Neural-network predictions for real and hypothetical materials:

Q: What does ML-r2SCAN+rVV10 give for amorphous La88Co12 oxide (remark: a learned potential made the glass)?
A: The Young's modulus is 77 GPa.

Q: What does ML-r²SCAN give for a (21-30)-oriented PdS surface (P6_222)?
A: The surface energy σ is 0.8 J/m^2.

Q: What does ML-r2SCAN+rVV10 give for NaMnO4 (P21/c)?
A: The formation energy from the elements is -1.5 eV per atom.

Q: What does ML-HSE06 with spin-orbit coupling where it matters, averaged at 300 K, over all directions give for MgGa4P4Se (Pmn2_1) (carriers: holes)?
A: The average effective mass of holes with the HSE06 hybrid functional is 0.6 m_0.